Estimated by a model fitted to DFT

According to surrogate r2SCAN+rVV10, AlInAs2(001) [zincblende (100)]/MgAl2O4(100) has an ideal work of separation of 1.32 J m⁻². According to surrogate r2SCAN+rVV10, MoSe2(0001)/RbTmO2(0001) has an ideal work of separation of 0.35 J m⁻². According to surrogate r2SCAN+rVV10, RbSmS2(10-14)/RbLuS2(10-14) has an ideal work of separation of 1 J m⁻². At the surrogate r2SCAN+rVV10 level, TaRu(101)/SrPd5(10-10) shows an ideal work of separation of 4.41 J m⁻².